ML estimates for materials that may not exist (not first-principles results)

When the (001) surface of NbSi2 (Ccce) is calculated with ML-DFT-r2SCAN, the work function Φ is 4.07 eV.
We ran ML-r²SCAN+rVV10 on YNiTiS5 (Cm) and found that its bulk elastic modulus is 59 GPa.
We ran ML-DFT-r2SCAN on Nb₃SbS₆ (Cm) (remark: without LO-TO splitting) and found that its highest phonon wavenumber at q = 0 (without LO–TO splitting) is 406 1/cm.
When copper (111)/Sr-terminated orthorhombic perovskite-type strontium hafnate (010) is calculated with ML-r²SCAN+rVV10 (remark: this method failed a lab check), the work of interfacial separation per unit area is 0.93 J/m².
When amorphous hafnium oxide with a crystalline Hf₃TlN₄ overlayer, with 2 interfacial O atoms per nm² is calculated with ML-DFT-r2SCAN (remark: a learned potential made the glass), the unrelaxed W_sep is 3.99 J/m².
We ran ML-r²SCAN+rVV10 on WMoO4 (Pmma) (temperature: 300) and found that its mean κ_lat at room temperature with no phonon–isotope scattering (r2SCAN phonon BTE) is 55 W/(m K).
When InₓGa₁₋ₓAs (x = 0.5625)/In₀.₅₆₂₅Al₀.₃₁₂₅Ga₀.₁₂₅P, strained to In₀.₈₁₂₅Al₀.₁₈₇₅As (001) is calculated with ML-HSE06 + spin-orbit coupling (remark: this method failed a lab check), the conduction band lineup (In₀.₅₆₂₅Al₀.₃₁₂₅Ga₀.₁₂₅P measured from In₀.₅₆₂₅Ga₀.₄₃₇₅As) is 0.75 eV.
We ran ML-HSE06 + spin-orbit coupling on ZnₓCd₁₋ₓSe (x = 0.25)/ZnₓCd₁₋ₓS (x = 0.3125), strained to GaSb (001) (remark: this method failed a lab check) and found that its conduction band lineup (Zn₀.₃₁₂₅Cd₀.₆₈₇₅S measured from Zn₀.₂₅Cd₀.₇₅Se) is 0.16 eV.